CdSe2O5 in C2/c / ML-r²SCAN / ε_s: 9
Pt4Al4Mn in No. 36 / ML-r²SCAN / plasma frequency ω_p: 3.8 eV
AlSb/In0.125Al0.875As0.125Sb0.875 on CdSe(110) / ML-HSE06 with spin–orbit coupling (remark: this method failed a lab check) / valence band discontinuity ΔE_v (positive if higher in AlSb): 0.0 eV
junction between SrHfO3 and LaScO3 grown on SrZr0.5Hf0.5O3(001) / an ML model of a dielectric-dependent hybrid with spin–orbit coupling (remark: this method failed a lab check) / conduction band discontinuity ΔE_c (positive if higher in LaScO3): 0.2 eV
orthorhombic Zn2SnO4(001) [spinel (100)] on top of hexagonal BeO(10-10) / ML-r²SCAN+rVV10 with HSE06 band edges / valence band discontinuity ΔE_v (positive if higher in Zn2SnO4): 1.1 eV
Mo2Y5C12(116) surface in No. 71 / ML-r²SCAN / work function Φ: 3.0 eV
HfTiAl8Fe4Mo2 in P4/mmm, neutral Ti vacancy, Ti-rich / ML-r²SCAN / formation energy: 2.0 eV
Mo3Ta metallic glass / ML-r²SCAN (remark: a learned potential made the glass) / mass per unit volume: 11.7 g/cm^3